Approximate values from a learned model for materials that may not exist (not simulated directly)

Li4Nb4InAg7 (space group P6_3/mmc) by ML-r2SCAN => total infrared absorption intensity 3382 km/mol
ordered Mg0.625Zn0.375 (space group P6_3/mcm) by ML-r2SCAN => largest gap in the phonon spectrum 4 1/cm
BaSrSbF (space group R3m) by ML-r2SCAN => zero-point vibrational energy (ZPVE) 22 meV/atom
Sc8Mg3Te4Si (space group R-3m) by ML-r2SCAN => ρ·λ 29 ×10⁻¹⁶ Ω m²